{"formula": "NaMgP3O9", "sg": "P-6c2, hexagonal", "case": "C_O defect, in the growth regime where the defect forms most readily", "xc": "ML-r²SCAN with HSE06 band edges", "remark": "further charges may be stable", "formation energy with the Fermi level at midgap [eV]": 4.6}
{"formula": "nickel tantalate", "sg": "Pbcn, orthorhombic", "case": "Co_Ni defect, in the growth regime where the defect forms most readily", "xc": "ML-r²SCAN with HSE06 band edges", "remark": "further charges may be stable", "formation energy with the Fermi level at midgap [eV]": 0.2}
{"formula": "carbon", "sg": "P6/mmm, hexagonal", "case": "niobium dissolved at low concentration", "xc": "ML-r2SCAN", "solution energy referenced to the solute's elemental chemical potential [eV]": 4.8}
{"formula": "CuBO2", "sg": "I-42d, tetragonal", "case": "H_i defect", "xc": "ML-HSE06", "remark": "further charges may be stable", "(1+/0) CTL above the VBM [eV]": 1.6}
{"formula": "amorphous Ge24Se71Te5", "xc": "ML-r²SCAN+D3", "remark": "a learned potential made the glass", "ΔEf [eV per atom]": -0.1}
{"formula": "MgHgTe2", "sg": "P-4m2, tetragonal", "case": "Mg_i defect", "xc": "ML-r²SCAN+rVV10 with HSE06 band edges", "remark": "further charges may be stable", "(1+/0) CTL above the VBM [eV]": 1.4}
{"formula": "Ba3OSe2", "sg": "P-3m1, trigonal", "xc": "ML-r²SCAN+rVV10", "remark": "without LO-TO splitting", "maximum zone-center phonon frequency (no LO-TO splitting) [cm^-1]": 276}
{"formula": "SnGe3S4", "sg": "R3m, rhombohedral", "case": "(0001) face", "xc": "ML-r²SCAN+rVV10", "surface energy per unit area [J/m2]": 0.2}
{"formula": "Cs4Te3S3", "sg": "P21/m, monoclinic", "case": "(10-1) face", "xc": "ML-r²SCAN+rVV10", "IP [eV]": 3.8}
{"formula": "InAlAs2(001) with a ScPt overlayer", "xc": "ML-r2SCAN", "specific interfacial energy [J/m2]": 0.4}
{"formula": "Ti3V2Ga6", "sg": "Pmmn, orthorhombic", "xc": "ML-r2SCAN", "bare plasma frequency ωpl [eV]": 2.3}
{"formula": "CuBe2InS4", "sg": "I-42m, tetragonal", "xc": "ML-HSE06+D3", "predicted electronic band gap [eV]": 2.9}
{"formula": "HfTa2Mo", "sg": "F-43m, cubic", "case": "(100) face", "xc": "ML-PBEsol", "work function Φ [eV]": 3.7}
{"formula": "CuAuS", "sg": "Fddd, orthorhombic", "xc": "ML-r2SCAN", "modulus of elasticity in shear [GPa]": 10}
{"formula": "F-43m AlAs(110) on Cmc21 Bi2SiO5(100)", "xc": "ML-r²SCAN+rVV10 with HSE06 band edges", "valence band discontinuity ΔEv (positive if higher in AlAs) [eV]": 2.3}
{"formula": "BeZnGe2As4", "sg": "Fddd, orthorhombic", "xc": "ML-r²SCAN+rVV10", "hole eff. mass [m_e]": 0.32}
{"formula": "MgBe3Te4", "sg": "P21, monoclinic", "xc": "ML-HSE06", "predicted electronic band gap [eV]": 3.0}
{"formula": "cubic cadmium telluride (110) deposited on cubic titanium nitride (100)", "xc": "ML-r²SCAN+rVV10", "remark": "this method failed a lab check", "separation work [J/m2]": 0.6}
{"formula": "Mn2Co2BiSb2", "sg": "I41/amd, tetragonal", "xc": "ML-r2SCAN", "bare plasma frequency ωpl [eV]": 3.4}
{"formula": "TeCoBa3", "sg": "Cmmm, orthorhombic", "xc": "ML-r2SCAN", "ΔHf [eV per atom]": -0.7}
{"formula": "NaZnSnAs", "sg": "P212121, orthorhombic", "xc": "ML-r²SCAN+rVV10", "ΔHf [eV per atom]": -0.3}
{"formula": "a-SiO2/a-HfO2 heterostructure with a ternary oxide interlayer of 75 cation% Li and 25 cation% C", "xc": "ML-r2SCAN", "remark": "a learned potential made the glass; this method failed a lab check; the HfO2 is largely crystalline", "Vt shift [V]": -0.91}
{"formula": "F-43m ScAuSn(100) on P-3m1 Pr2O3(0001)", "xc": "ML-r²SCAN+rVV10 with HSE06 band edges", "remark": "4f levels left out", "valence band discontinuity ΔEv (positive if higher in ScAuSn) [eV]": 3.7}
{"formula": "Fr3MgCd2SeS11", "sg": "P1, triclinic", "xc": "ML-r²SCAN+rVV10", "bulk elastic modulus [GPa]": 18}